Machine-learning estimates for known or invented materials.

According to ML-r2SCAN, SMnRh6 [F-43m] has a negative ratio of transverse to axial strain of 0.305.

According to ML-r2SCAN, Ba3Zn2Ge4 [C2/m] has a negative ratio of transverse to axial strain of 0.198.

According to ML-r2SCAN+rVV10, Sr2CaSGe [P4/mmm] has a negative ratio of transverse to axial strain of 0.202.

At the ML-r2SCAN level, La7ZnAg6Sn6Rh3 [P4/mmm] shows a negative ratio of transverse to axial strain of 0.315.

According to ML-r2SCAN, CaN4As12 [Im-3] has a negative ratio of transverse to axial strain of 0.249.

At the ML-r2SCAN level, Pd5Pt2Cu [Immm] shows a negative ratio of transverse to axial strain of 0.366.

At the ML-r2SCAN level, Co5Se8 [F-43m] shows a negative ratio of transverse to axial strain of 0.304.

According to ML-r2SCAN+rVV10, C4H17B11 [P2/m] has a negative ratio of transverse to axial strain of 0.279.

According to ML-r2SCAN+rVV10, SnBS3 [P1] has a negative ratio of transverse to axial strain of 0.246.

According to ML-r2SCAN, V15MoC8 [Cm] has a negative ratio of transverse to axial strain of 0.290.

At the ML-r2SCAN+rVV10 level, NaMo3Y3 [P63/m] shows a negative ratio of transverse to axial strain of 0.300.

At the ML-r2SCAN level, LaTaZn2GeIr2Rh2 [P4/nmm] shows a negative ratio of transverse to axial strain of 0.332.

At the ML-r2SCAN level, AgZnAl14 [Amm2] shows a negative ratio of transverse to axial strain of 0.323.

At the ML-r2SCAN level, Ho3Pd4Ge4 [Immm] shows a negative ratio of transverse to axial strain of 0.283.

According to ML-r2SCAN, SrNiIrIn5 [Imm2] has a negative ratio of transverse to axial strain of 0.304.

At the ML-r2SCAN+rVV10 level, CdZnSSe [I212121] shows a negative ratio of transverse to axial strain of 0.345.